Task: estimate the ML-r2SCAN with HSE06 band edges result for substitutional In on the Sn site (InSn) in dibarium stannate (I4/mmm, no. 139) (under the most favorable growth conditions for the defect) (remark: further charges may be stable).
Answer: E_form (E_F at midgap) -0.4 eV

Task: estimate the ML model of the study of a defect (r2SCAN+rVV10, against HSE06's band edges) result for Fe on Mg's site in MgHg2S3 (Imm2) (remark: further charges may be stable).
Answer: E_form (mid-gap Fermi level, growth conditions favoring the defect) -0.1 eV

Task: estimate the ML-r2SCAN with HSE06 band edges result for antisite Cu on the Zn sublattice (CuZn) in AlZnCuS₃ (Cm, no. 8) (under the most favorable growth conditions for the defect) (remark: further charges may be stable).
Answer: E_form (E_F at midgap) -0.6 eV

Task: estimate the ML-r2SCAN+rVV10 with HSE06 band edges result for substitutional N on the Se site (NSe) in ordered BaSe₀.₅S₀.₅ (R3̄m, no. 166) (under the most favorable growth conditions for the defect) (remark: further charges may be stable).
Answer: E_form (E_F at midgap) 1.6 eV